Rough figures, taken from calculations and perturbed at random

approximate HSE06 gives C occupying one O site next to Ca substituting for Hf in monoclinic HfO2 (P21/c) a binding energy (attraction positive) for C_O(+1) + Ca_Hf(-2) → C_O–Ca_Hf(-1) of 1.59 eV.